Surrogate-model predictions

| Compound | Theory | Remark | Interfacial work of separation [J m⁻²] |
|---|---|---|---|
| Sr2Sn(100) with a TiRu(111) overlayer | ML-r²SCAN+rVV10 | this method failed a lab check: work of separation | 2.08 |
| YGe3(010) with a ScRh3(111) overlayer | ML-r²SCAN+rVV10 | - | 3.91 |